PbCu(TiO4)(OH)2 (P-1, no. 2); ML-r2SCAN+rVV10; zero point energy 111 meV/atom
YTlFeBiO5 (P21); ML-r2SCAN+rVV10; zero point energy 50.8 meV/atom
Cs2KMn(HfN)6 (P2_1/c, no. 14); ML-DFT-r2SCAN; zero point energy 48.7 meV/atom
Rb2ZrAs2 (Ibam); ML-DFT-r2SCAN; zero point energy 20.8 meV/atom
Cr6Si2B (P-62m, no. 189); ML-DFT-r2SCAN; zero point energy 55.3 meV/atom
LaOI (P4/nmm, no. 129); ML-r2SCAN+rVV10; zero point energy 35.7 meV/atom
CsO (Immm, no. 71); ML-DFT-r2SCAN; zero point energy 34.4 meV/atom
TeP2Se6 (R3, no. 146); ML-r2SCAN+rVV10; zero point energy 31.9 meV/atom
Ba2MgAl2B4O12 (P-6m2, no. 187); ML-DFT-r2SCAN; zero point energy 99 meV/atom
Cd2CoCuAs2F2 (P4/nmm); ML-DFT-r2SCAN; zero point energy 30.6 meV/atom
CsPrPdO3 (C2/m); ML-DFT-r2SCAN; zero point energy 46.0 meV/atom
Li3AsO4 (Pmn2_1, no. 31); ML-DFT-r2SCAN; zero point energy 81 meV/atom